Rough figures, taken from calculations and perturbed at random

| crystal | system | method | remark | trap depth E_c − E_t (2-/3-) [eV] |
|---|---|---|---|---|
| baddeleyite-type hafnium dioxide | F–Ti defect pair (F_i–Ti_Hf) | approximate HSE | Ti_Hf–F_i can rearrange into a lower defect | 0.73 |